Machine-learned estimates follow: all values approximate what the named method would give, and none is a calculation or measurement. Some random noise has been added.

The value we adopt for the surrogate HSE06 association energy for neutral pair from neutral constituents (energy cost of separating the pair) of Mn on Si's site next to P on Si's site in zinc-blende SiGe (F-43m, an ordered alloy) is 1.6 eV.
Within surrogate HSE06, the trapping energy (energy released when the neutral cluster binds one more neutral interstitial) for an interstitial W atom held at a vacancy with four Ga on neighbouring lattice sites in silicon comes to 1.8 eV.
The entry for the $\mathrm{S_{i}}$–$\mathrm{Co_{i}}$ complex in elemental silicon-I records the surrogate HSE06 E$_{bind}$ (isolated defects minus complex) for neutral defects as 1.37 eV.
The binding energy (positive if they attract) (between neutral defects) for Sb on Ge's site next to Ta on Ge's site in zinc-blende SiGe (F-43m, an ordered alloy), according to surrogate HSE06, is about 0.55 eV.
